Estimated by a model fitted to DFT

ML-predicted r2SCAN+rVV10 run on Zr(0001) on a CoGe2(201) substrate finished: work of separation = 4.12 J/m²
ML-predicted r2SCAN+rVV10 run on Cu3VS4(100) on a Cs2PbCl6(100) substrate finished: work of separation = 0.49 J/m²
ML-predicted r2SCAN+rVV10 run on HfRu(111) on a Ba3SnO(100) substrate finished: work of separation = 2.48 J/m²
ML-predicted r2SCAN+rVV10 run on TaNi2(112) on a cubic CuI(110) substrate (remark: this method failed a lab check: work of separation) finished: work of separation = 1.78 J/m²
ML-predicted r2SCAN+rVV10 run on Gd2BiO2(101) on a LiPb(10-11) substrate finished: work of separation = 1.13 J/m²
ML-predicted r2SCAN+rVV10 run on Sn(100)/ZrSi(111) (remark: this method has passed no lab check, and failed one on pairs that react) finished: work of separation = 1.64 J/m²
ML-predicted r2SCAN+rVV10 run on VP(10-10) on a BaZrO3(110) substrate (remark: this method failed a lab check: work of separation) finished: work of separation = 1.55 J/m²
ML-predicted r2SCAN+rVV10 run on P63/mmc Be(0001) on P63/mmc Ru2B3(10-10) finished: work of separation = 4.25 J/m²
ML-predicted r2SCAN+rVV10 run on hexagonal ZnS(0001)A [4H polytype] on a PbTi3O7(001) substrate finished: work of separation = 0.98 J/m²
ML-predicted r2SCAN+rVV10 run on Pnnm FeAs2(010) on Cmce Ba2PdF6(100) finished: work of separation = 0.65 J/m²
ML-predicted r2SCAN+rVV10 run on La2Pd2O5(100) on a ScAl3C3(0001) substrate finished: work of separation = 2.22 J/m²
ML-predicted r2SCAN+rVV10 run on Pt3Ge2(001) on a β-Co(100) substrate finished: work of separation = 2.81 J/m²